ML estimates for real and hypothetical materials

bilayer of TaO2I
functional: ML-r²SCAN+rVV10
remark: this method failed a lab check
separation work: 0.275 J/m2

I-4 Ni3P(110) on I-42d MgGeAs2(001)
functional: ML-r²SCAN+rVV10 with HSE06 band edges
remark: this method failed a lab check
electron injection barrier: 1.06 eV

cubic Cr3Si(100) deposited on cubic Al(100)
functional: ML-r²SCAN+rVV10
remark: this method failed a lab check
interface separation energy: 3.70 J/m2

Sr2PtPBr (R3m)
functional: ML-r²SCAN+rVV10
compression modulus: 50.3 GPa

crystalline HfC on amorphous HfO2
functional: ML-r2SCAN meta-GGA
remark: a learned potential made the glass; this method failed a lab check
effective work function (EWF): 4.51 eV

Yb2MoAsHO9 (P-1), (-111) surface
functional: ML-r²SCAN+rVV10
surface energy: 0.81 J/m2

La6HfO5 (C2/m)
functional: ML-r²SCAN+rVV10
plasma energy ħω_p: 3.32 eV

amorphous C63B29Si8 at 2.527 g/cm³
functional: ML-r²SCAN+rVV10
remark: a learned potential made the glass
elastic modulus (E): 298 GPa

Cu3Mo/a-Al2O3 gate stack
functional: ML-r2SCAN meta-GGA
remark: a learned potential made the glass; this method failed a lab check
effective work function (EWF): 4.04 eV

LiHg2Ni4AlO8 (P2/m)
functional: ML-r²SCAN+U and HSE06
static dielectric constant ε0: 11.0

amorphous S-As-Ge-Se (30 at.% As, 20 at.% Ge and 14 at.% Se, balance S)
functional: ML-r²SCAN+D3
remark: a learned potential made the glass
predicted Eg excluding tail states: 1.79 eV

CuNi3As4Se4 (P213)
functional: ML-r²SCAN+rVV10
formation energy per atom: -0.26 eV/atom

LiIn2Ga4(011) surface (Fmmm)
functional: ML-BEEF-vdW, on RPBE's structures
E_ads(N) from BEEF-vdW: 0.42 eV

BeSiS3 (C2221)
functional: ML-r²SCAN+D4
shear modulus of elasticity: 36.9 GPa

CaNd2Os3Ru9 (Cmmm), neutral Nd vacancy, Nd-rich
functional: ML-r2SCAN meta-GGA
ΔEf: 4.30 eV

Bi4(P2Se6)3 (P-1), substitutional Br on the Se site
functional: ML-r²SCAN+rVV10 with HSE06 band edges
remark: further charges may be stable
ε(0/-1) − Ev: 1.46 eV

Mo2WO6 (P42/mnm)
functional: ML-r²SCAN+U
electron effective mass: 1.23 m_0

PtTe2 contact to ML MoSe2
functional: ML-r²SCAN+rVV10 with HSE06 band edges
remark: this method failed a lab check
electron injection barrier: 0.62 eV

Zn2S3 (Pna21)
functional: ML-HSE06 hybrid DFT
predicted Eg: 3.02 eV

AgIn3As2S2(101) surface (P-4m2)
functional: an ML model of the study of adsorption in HSE06 (starting from r²SCAN's structures)
HSE06-calculated nitrogen adsorption energy ΔE_N: 1.90 eV

In0.1875Ga0.8125Sb/Al0.4375Ga0.5625As on In0.1875Al0.8125Sb(001)
functional: ML-HSE06 with spin–orbit coupling
remark: this method failed a lab check
conduction band offset of Al0.4375Ga0.5625As with respect to In0.1875Ga0.8125Sb: -0.26 eV

amorphous Co-Mn-P-B (32 at.% Mn, 22 at.% P and 12 at.% B, balance Co)
functional: ML-r2SCAN meta-GGA
remark: a learned potential made the glass; the modulus is about 15% above a fully relaxed glass's
elastic modulus (E): 160 GPa

Ag2Mg3Cl8 (C2/m)
functional: ML-r²SCANh
predicted Eg: 4.69 eV

amorphous Fe-Ta-Ni (6 at.% Ta and 5 at.% Ni, balance Fe)
functional: ML-r2SCAN meta-GGA
remark: a learned potential made the glass
mass density (ρ): 8.55 g cm⁻³